Surrogate-model predictions

| Crystal | Method | Remark | Result |
|---|---|---|---|
| Sr₃P₂O₈(01-12) (R-3m)/Cr₂O₃(01-12) (R-3c) | ML-r2SCAN+rVV10 | - | work of separation (WoS) 0.9 J m-2 |
| scheelite-structured HfGeO₄(001)/TiAl(101) interface | ML-r2SCAN+rVV10 | this method failed a lab check: a work of adhesion's change between two substrates | interfacial cleavage energy 2.8 J m-2 |
| Na(110) (Im-3m)/TaGe₂(0001) (P6₂22) | ML-r2SCAN+rVV10 | - | work of separation (WoS) 1.2 J m-2 |
| Re(10-10) (P6₃/mmc)/FePt(101) (P4/mmm) | ML-r2SCAN+rVV10 | - | work of separation (WoS) 4.8 J m-2 |
| Pt(110) (Fm-3m)/YCo₅(10-10) (P6/mmm) | ML-r2SCAN+rVV10 | - | work of separation (WoS) 4.5 J m-2 |
| Al(110) (Fm-3m)/CaSnO₃(10-14) (R-3) | ML-r2SCAN+rVV10 | this method failed a lab check: work of separation | work of separation (WoS) 2 J m-2 |
| Fm-3m ThP(100) on P63/mmc Ru(10-10) | ML-r2SCAN+rVV10 | - | work of separation (WoS) 4 J m-2 |
| Nb₃Te(111) (Pm-3n)/CdCl₂(0001) (R-3m) | ML-r2SCAN+rVV10 | this method failed a lab check: work of separation | work of separation (WoS) 0.7 J m-2 |
| ZrB₁₂(110) (Fm-3m)/YSi₂(11-20) (P6/mmm) | ML-r2SCAN+rVV10 | - | work of separation (WoS) 2.5 J m-2 |
| P4/mmm NbIr(101) on Pnma Ni2Ge(100) | ML-r2SCAN+rVV10 | - | work of separation (WoS) 3.4 J m-2 |
| Fm-3m Co2FeAl(100) on Im-3m Cr(110) | ML-r2SCAN+rVV10 | - | work of separation (WoS) 4.5 J m-2 |
| SrHg(110) (Pm-3m)/YSi(001) (Cmcm) | ML-r2SCAN+rVV10 | - | work of separation (WoS) 1.3 J m-2 |
| Rh(111) (Fm-3m)/BaGeF₆(10-10) (R-3m) | ML-r2SCAN+rVV10 | this method failed a lab check: work of separation | work of separation (WoS) 0.3 J m-2 |
| TaMoN(001) (P4/nmm)/ZnV₂O₆(201) (C2/m) | ML-r2SCAN+rVV10 | this method failed a lab check: work of separation | work of separation (WoS) 1.9 J m-2 |
| Cu₃Au(110) (Pm-3m)/Fe₄N(111) (Pm-3m) | ML-r2SCAN+rVV10 | - | work of separation (WoS) 3.3 J m-2 |
| V₂MoO₈(010) (Cmm2)/LaTaO₄(001) (P2₁/c) | ML-r2SCAN+rVV10 | - | work of separation (WoS) 1.2 J m-2 |